Machine-learning estimates, not calculations

ML-r²SCAN+rVV10 gives SrHfO3(001) [Pnma] covered by Au(110) [Fm-3m] (remark: this method failed a lab check: work of separation) a work of separation of 1.2 J/m².
ML-r²SCAN+rVV10 gives SnF4(001) [I4/mmm] covered by MgSe2(100) [Pa-3] a work of separation of 0.2 J/m².